Compound	Method	Remark	Result
PbHf$_{x}$Ti$_{1-x}$O$_{3}$ (x = 0.25)/LaGaO$_{3}$ heterojunction, pseudomorphic on Ba$_{0.5}$Sr$_{0.5}$HfO$_{3}$(001)	an ML model of a dielectric-dependent hybrid + SOC	this method failed a lab check	valence band offset ΔE$_{v}$ (positive if lower in LaGaO$_{3}$) 0.9 eV
LaLuO$_{3}$/Ba$_{x}$Pb$_{1-x}$SnO$_{3}$ (x = 0.5) heterojunction, pseudomorphic on PbTiO$_{3}$(001)	an ML model of a dielectric-dependent hybrid + SOC	this method failed a lab check	valence band offset ΔE$_{v}$ (positive if lower in Ba$_{0.5}$Pb$_{0.5}$SnO$_{3}$) 0.5 eV